Q: What does ML-r2SCAN+rVV10 give for Bi8Mo7Se14S12 (R3) (at 300 K)?
A: The lattice thermal conductivity κ_l in the absence of isotopic disorder is 6.0 W/(m K).

Q: What does ML-DFT-r2SCAN give for TaFeOsAl (P1)?
A: The direction-averaged phonon thermal conductivity of the isotopically pure crystal at 300 K from the Boltzmann transport equation with r2SCAN is 22.8 W/(m K).

Task: estimate the ML-DFT-r2SCAN result for SbPF₆ (Pm) (temp. 300 K).
Answer: lattice thermal conductivity κ_l in the absence of isotopic disorder 0.71 W/(m K)

Task: estimate the ML-DFT-r2SCAN result for ordered Al₀.₁₂₅Ga₀.₈₇₅Cl₃ (P4̄2₁m) (temperature: 300).
Answer: direction-averaged phonon thermal conductivity of the isotopically pure crystal at 300 K from the Boltzmann transport equation with r2SCAN 0.34 W/(m K)

Task: estimate the ML-r2SCAN+rVV10 result for Sr₂OS (R3̄m) (temp. 300 K).
Answer: lattice thermal conductivity κ_l in the absence of isotopic disorder 6.9 W/(m K)

Task: estimate the ML-r2SCAN+rVV10 result for Cs₃Rh₂I₉ (P6₃/mmc) (temp. 300 K).
Answer: lattice thermal conductivity κ_l in the absence of isotopic disorder 0.33 W/(m K)

Task: estimate the ML-r2SCAN+rVV10 result for MgIn2Te3Se (P1) (at 300 K).
Answer: lattice thermal conductivity κ_l in the absence of isotopic disorder 3.5 W/(m K)

Task: estimate the ML-DFT-r2SCAN result for La₃Ti₂V₂N₉ (Cmc2₁).
Answer: direction-averaged phonon thermal conductivity of the isotopically pure crystal at 300 K from the Boltzmann transport equation with r2SCAN 3.14 W/(m K)

Q: What does ML-DFT-r2SCAN give for gadolinium vanadate (I4₁/amd) (temp. 300 K)?
A: The lattice thermal conductivity κ_l in the absence of isotopic disorder is 8.2 W/(m K).

Q: What does ML-r2SCAN+rVV10 give for CoSiN₂ (I4̄2d) (temp. 300 K)?
A: The lattice thermal conductivity κ_l in the absence of isotopic disorder is 69 W/(m K).

Task: estimate the ML-DFT-r2SCAN result for SrCa₂Y₂PdW₄O₁₉ (P1̄) (temp. 300 K).
Answer: lattice thermal conductivity κ_l in the absence of isotopic disorder 2.08 W/(m K)

Q: What does ML-DFT-r2SCAN give for BaZn4Au2O8 (I4/mmm) (at 300 K)?
A: The lattice thermal conductivity κ_l in the absence of isotopic disorder is 4.6 W/(m K).

Task: estimate the ML-DFT-r2SCAN result for CdFePa₂O₈ (I4̄) (temp. 300 K).
Answer: lattice thermal conductivity κ_l in the absence of isotopic disorder 2.42 W/(m K)

Task: estimate the ML-DFT-r2SCAN result for CaTa8O14 (Pbam).
Answer: direction-averaged phonon thermal conductivity of the isotopically pure crystal at 300 K from the Boltzmann transport equation with r2SCAN 5.2 W/(m K)

Q: What does ML-DFT-r2SCAN give for ZnSO₃ (P2₁/c) (temp. 300 K)?
A: The lattice thermal conductivity κ_l in the absence of isotopic disorder is 1.75 W/(m K).

Task: estimate the ML-DFT-r2SCAN result for ScHf₃N₅ (R3̄m) (temperature: 300).
Answer: direction-averaged phonon thermal conductivity of the isotopically pure crystal at 300 K from the Boltzmann transport equation with r2SCAN 10.9 W/(m K)